Output of a DFT surrogate for known or invented materials (not calculations).

Task: estimate the ML-r²SCAN result for Sr2Ni3RuSn4 in P-4m2.
Answer: E_f -0.38 eV per atom

Q: What does ML-r2SCAN+rVV10 give for monolayer MoSSe (Se side down) on Sc(10-10)?
A: The unrelaxed separation energy per unit area is 2.56 J/m2.

Q: What does ML-r2SCAN+rVV10 give for the (100) surface of Zn4Te3S in P-43m?
A: The surface energy is 0.55 J/m2.

Task: estimate the ML-r²SCAN result for BaRhPdP2 in I-4m2.
Answer: plasma frequency ωp 4.34 eV

Task: estimate the ML-HSE06 result for Na3RhF6 in P21/c.
Answer: ε∞ 2.11

Q: What does an ML model of the study of adsorption in HSE06 (starting from r2SCAN+rVV10's structures) give for a (10-1) slab of Ta2Fe4Sn2IrC9 in C2?
A: The H adsorption energy (HSE06) is -0.81 eV.

Q: What does ML-r²SCAN give for Dy4Fe2Ni2C4H in P42/mmc?
A: The modulus of rigidity is 72 GPa.

Task: estimate the ML-r²SCAN result for a (111) slab of ClPt2Sn3 in Pn-3m.
Answer: OH adsorption energy using the regularized-restored SCAN (r²SCAN) functional -0.07 eV

Q: What does ML-HSE06 with spin–orbit coupling give for an InAlAs (In content 25%)/Al0.625Ga0.375As0.875Sb0.125 heterostructure (substrate: GaP(001)) (remark: this method failed a lab check)?
A: The conduction-band offset (Al0.625Ga0.375As0.875Sb0.125 minus In0.25Al0.75As) is 0.10 eV.

Q: What does ML-B3LYP give for Ca15Sn16SO48 in P1?
A: The estimated Eg is 2.85 eV.

Q: What does ML-HSE06 give for TiMn2Cr2P2O12 in P1?
A: The estimated Eg is 2.20 eV.

Task: estimate the ML-r²SCAN result for glassy Ge24As22Se54 (remark: a learned potential made the glass).
Answer: static relative permittivity 10.6

Task: estimate the ML-HSE06 result for glassy 41.2SiO2-19.4Ta2O5-33.8MgO-5.6Al2O3 (mol%) (remark: a learned potential made the glass).
Answer: estimated Eg (with band tails) 5.10 eV

Q: What does ML-r2SCAN+rVV10 give for a (211) slab of RbH in Fm-3m?
A: The surface energy is 0.31 J/m2.

Q: What does ML-r2SCAN+rVV10 give for OsSi(100) (P213) on a Ba4Ta2O9(0001) (P63/m) substrate (remark: this method failed a lab check)?
A: The work of separation is 0.87 J/m2.

Task: estimate the ML-r2SCAN with HSE06 band edges result for a Ge-on-P substitution (Ge_P) in BaCuSi2P3 in P21/m (growth conditions most conducive to defect formation) (remark: further charges may be stable).
Answer: energy of defect formation with the Fermi level at the gap centre 1.16 eV